# ML estimates for real and hypothetical materials

When the monoclinic InSbS4 (001) surface (C2/m) is calculated with ML-r²SCAN+rVV10, the γ_surf is 0.18 J/m2.
We ran ML-r²SCAN on the (210) surface of MgAl5S8 (F-43m) and found that its γ_surf is 0.41 J/m2.
We ran ML-r²SCAN+D4 on the chalcopyrite-type zinc tin antimonide (110) surface and found that its γ_surf is 0.60 J/m2.
We ran ML-r²SCAN+rVV10 on the monoclinic CaYSbSe4 (111) surface (P2/m) and found that its γ_surf is 0.45 J/m2.
When the hexagonal YAgGa (20-21) surface (P-6m2) is calculated with ML-r²SCAN, the γ_surf is 1.20 J/m2.
When the orthorhombic AgCu2SbTe4 (110) surface (Cmc21) is calculated with ML-r²SCAN+rVV10, the γ_surf is 0.35 J/m2.
When the triclinic DyY5Mg2Ga2S14 (011) surface (P-1) is calculated with ML-r²SCAN+rVV10, the γ_surf is 0.79 J/m2.
We ran ML-r²SCAN on the tetragonal SrMn2Si2 (105) surface (I4/mmm) and found that its γ_surf is 1.19 J/m2.